Surrogate-model predictions

With ML-estimated r2SCAN+rVV10, we obtain for Pbcn BiVO4(010) on P4/nmm Ba2OTe(001) an ideal work of separation of 0.76 J m-2.
Calculations on Cu(100) on top of ScPt$_3$(100) with ML-estimated r2SCAN+rVV10 yield an ideal work of separation of 3.6 J m-2.
With ML-estimated r2SCAN+rVV10, we obtain for WB(112) on top of LaPt$_2$(100) an ideal work of separation of 3.02 J m-2.
With ML-estimated r2SCAN+rVV10, we obtain for Sc(0001)/Si-terminated W5Si3-structured W$_5$Si$_3$(110) (remark: this method has passed no lab check, and failed one on pairs that react) an ideal work of separation of 3.55 J m-2.
Calculations on TiAl(101)/wurtzite-structured BeO(10$\bar{1}$0) with ML-estimated r2SCAN+rVV10 (remark: this method failed a lab check: a work of adhesion's change between two substrates) yield an ideal work of separation of 0.72 J m-2.
Calculations on Li$_3$PO$_4$(100) on top of Ba$_3$P$_4$(010) with ML-estimated r2SCAN+rVV10 yield an ideal work of separation of 0.4 J m-2.
Calculations on TmMg(100) on top of Ni$_3$Si(100) with ML-estimated r2SCAN+rVV10 yield an ideal work of separation of 3.91 J m-2.
Calculations on LuIr$_2$(111) on top of Co$_2$MnAl(111) with ML-estimated r2SCAN+rVV10 yield an ideal work of separation of 4.78 J m-2.
With ML-estimated r2SCAN+rVV10, we obtain for RuB$_2$(100) on top of La$_2$BiO$_2$(103) an ideal work of separation of 1.66 J m-2.
Calculations on MnS(100) on top of MgIn$_2$S$_4$(100) with ML-estimated r2SCAN+rVV10 yield an ideal work of separation of 0.65 J m-2.
Calculations on In(001) on top of CoSi$_2$(111) with ML-estimated r2SCAN+rVV10 yield an ideal work of separation of 1.79 J m-2.
With ML-estimated r2SCAN+rVV10, we obtain for BaNbO$_3$(100) on top of YPd$_3$(100) an ideal work of separation of 2.72 J m-2.
With ML-estimated r2SCAN+rVV10, we obtain for MoP(0001) on top of AlAsO$_4$(0001) (remark: this method failed a lab check: work of separation) an ideal work of separation of 2.69 J m-2.
With ML-estimated r2SCAN+rVV10, we obtain for Cu$_3$Al(100) on top of YCrO$_3$(110) (remark: this method failed a lab check: work of separation) an ideal work of separation of 1.39 J m-2.
With ML-estimated r2SCAN+rVV10, we obtain for MoSi$_2$(001) on top of Co$_2$FeAl(110) an ideal work of separation of 3.89 J m-2.
Calculations on fcc Co(111) on top of La$_2$BiO$_2$(103) with ML-estimated r2SCAN+rVV10 yield an ideal work of separation of 1.74 J m-2.